ML estimates for known or invented materials:

ordered SnSe0.25S0.75 [P-4m2] by ML-DD-r2SCANH with spin-orbit coupling → estimated energy band gap 0.8 eV
Si–Al–O–N glass (24.8 at.% Si, 12.8 at.% Al, 50 at.% O and 12.5 at.% N) by ML-DFT-r2SCAN (remark: a learned potential made the glass) → estimated band gap including tail states 3.9 eV
scandium(0001)/tantalum pentoxide (100) (B-type pentoxide type) interface by ML-r2SCAN+rVV10 with HSE06 band edges → n-type Schottky barrier 0.6 eV
Nb5N4 [R-3m], N migration by the vacancy mechanism, path: the easiest by ML-r2SCAN on a learned potential's paths → activation energy for migration 2.9 eV
protactinium manganese copper selenide Pa2Mn3Cu2Se9 [Cmcm] by ML-DFT-r2SCAN → estimated energy band gap 0.0 eV
1L-PdSe2 on an iridium(100) electrode by ML-r2SCAN+rVV10 → rigid work of separation 3.4 J m⁻²
ordered KSiTa0.25Nb0.75O5 [P2_1] by ML-DFT-r2SCAN → incompressibility 86 GPa
intermetallic V5Cr4Ni [P4/mmm] by ML-DFT-r2SCAN → plasma energy 4.0 eV
zinc rhodium tin oxide ZnRh2SnO6 [Pca2_1] by ML-r2SCAN+rVV10 → m_h* 4 m_0
strontium aluminum phosphide Sr3Al2P4 [C2/c] by ML-G0W0 with spin-orbit coupling → estimated energy band gap 2.3 eV
hexagonal tungsten disulfide (0001) covered by tetragonal thulium oxyiodide (001) by ML-r2SCAN+rVV10 (remark: this method failed a lab check) → W_sep 0.3 J m⁻²
scandium cobalt silicide Sc2Co3Si5 [Ibam], (213) surface by ML-DFT-r2SCAN → specific surface energy 1.8 J m⁻²
KOI [I4_1/a] by ML-DFT-HSE06 (remark: without LO-TO splitting) → top zone-centre optical mode 1014 cm^-1
Rb3Sb6In2Sn4 [P-3m1] by ML-r2SCAN+rVV10 → elastic shear modulus 14 GPa
La3Sn7 deposited on diamond(111) by ML-DFT-r2SCAN → interfacial energy σ 3.2 J m⁻²
intermetallic Mn4Ni5Zn [Fdd2], V(Ni)[0], μ_Ni at the Ni-rich limit by ML-DFT-r2SCAN → defect formation energy 1.4 eV